Values estimated by a neural network for possibly hypothetical materials (not calculations)

Calculations on KBeBr3 (No. 12) with ML-r²SCAN yield a r²SCAN energy gap without spin-orbit interaction of 5.55 eV. With ML-r²SCAN, we obtain for Sr2BiVO6 (No. 225) a r²SCAN energy gap without spin-orbit interaction of 1.37 eV. With ML-r²SCAN, we obtain for C15H12Y4O (P-1) a r²SCAN energy gap without spin-orbit interaction of 2.22 eV. With ML-r²SCAN, we obtain for Fr3Rb2S6IO24 (No. 12) a r²SCAN energy gap without spin-orbit interaction of 3.42 eV. With ML-r²SCAN, we obtain for BaAu2ZrO6 (No. 12) a r²SCAN energy gap without spin-orbit interaction of 1.87 eV. With ML-r²SCAN, we obtain for C8H4F4N2O (No. 2) a r²SCAN energy gap without spin-orbit interaction of 3.25 eV. Calculations on NbIrCuIn (F-43m) with ML-r²SCAN yield a r²SCAN energy gap without spin-orbit interaction of 0.29 eV. With ML-r²SCAN, we obtain for La2ZrN2Se2 (I4/mmm) a r²SCAN energy gap without spin-orbit interaction of 0.99 eV.